Formula, Space group, System, Functional, Remark, Result
tetragonal CuHg2AlS4 (copper mercury aluminum sulfide), I-42d, temperature: 300, ML-DFT-r2SCAN, -, "isotope-pure κph at T = 300 K, averaged over directions (BTE, r2SCAN) 0.80 W/m·K"
interface between Nb3Pt and CdZnTe2(001), -, -, ML-DFT-r2SCAN, -, interface energy 0.96 J/m^2
Ti2Se3, R-3, (14-50) surface, ML-DFT-r2SCAN, -, Cl adsorption energy (r2SCAN) -1.70 eV
Co(0001) on a HfGeO4(001) (scheelite type) substrate, -, -, ML-r²SCAN+rVV10 with HSE06 band edges, -, electron Schottky barrier 2.08 eV
Hg3V2O6, P21/c, -, ML-DFT-r2SCAN, -, electronic contribution to the dielectric constant from r2SCAN 6.20
Ru(0001) on Ti2N(110) (anti-rutile structure), -, -, ML-r²SCAN+rVV10, this method failed a lab check, separation work 4.14 J/m^2
interface between Ni2In3 and GaAs(100), -, -, ML-DFT-r2SCAN, -, interface energy 0.91 J/m^2
In4Te3(100) (Pnnm)/BaMg2As2(0001) (P-3m1) heterojunction, -, -, ML-r²SCAN+rVV10 with HSE06 band edges, -, VBO (In4Te3 relative to BaMg2As2) 0.44 eV
"Y0.5Bi0.5Sc0.75Lu0.25O3/BaHfxSn1−xO3 (x = 0.5), coherently strained to (001)-oriented K0.5Ag0.5SbO3", -, -, an ML model of a dielectric-dependent hybrid with spin–orbit coupling, this method failed a lab check, VBO (Y0.5Bi0.5Sc0.75Lu0.25O3 relative to BaHf0.5Sn0.5O3) 1.56 eV
(10-11)-oriented rhombohedral NaBiTeSe surface, R-3m, from the bulk band edges, ML-r²SCAN+rVV10, -, ionization energy 4.84 eV
monoclinic BaTe4O9, C2/c, "F_i center, at the allowed chemical potentials that minimize its formation energy", ML-r²SCAN with HSE06 band edges, further charges may be stable, formation energy with the Fermi level at midgap 0.71 eV
rhombohedral SiAsTe3, R3m, "interstitial tellurium (Te_i) diffusion, path: the easiest", ML-r²SCAN+rVV10 on a learned potential's paths, -, migration energy 0.29 eV
SrCa3As4P4Pd8, I4mm, -, ML-DFT-r2SCAN, -, bulk elastic modulus 102 GPa
Zr0.6Nd0.4O1.8/4H-SiC interface, -, -, ML-r²SCAN with hybrid band edges, a learned potential made the glass; this method failed a lab check; 4f levels left out, conduction band offset (Zr0.6Nd0.4O1.8 relative to 4H-SiC) 0.26 eV
Sc3PbN, Pm-3m, -, ML-DFT-HSE06, -, estimated E_gap 0.00 eV
Y2Mg3Ga3BO12, Ima2, -, ML-DFT-r2SCAN, -, electron band mass 0.44 m0
FrCaI3, Pnma, -, ML-G0W0 with spin-orbit coupling, -, estimated E_gap 5.99 eV
Tl2Nb4O11, C2/c, -, ML-r²SCAN+rVV10, -, effective mass of holes 2.27 m0
Ni6FeO7, P63/mmc, -, ML-r²SCAN+U, -, electron band mass 2.06 m0
InSnCl3, R-3, -, ML-r²SCAN+rVV10, -, estimated E_gap 3.02 eV
rhombohedral RbZn2(BO3)Cl2, R32, Li_Zn center, ML-DFT-HSE06, further charges may be stable, acceptor ionization energy (0/-) 0.86 eV
monoclinic KUBS4, P21/m, S_i center, ML-DFT-HSE06, further charges may be stable, donor level (+/0) above Ev 0.41 eV
IrAs3(100) (Im-3)/AlP(110) (F-43m) heterojunction, -, -, ML-r²SCAN+rVV10 with HSE06 band edges, -, VBO (IrAs3 relative to AlP) 1.86 eV
BeO(0001)A (P63mc)/As2SO6(001) (P21212), -, -, ML-r²SCAN+rVV10, this method failed a lab check, ideal work of separation (W_sep) 0.88 J/m^2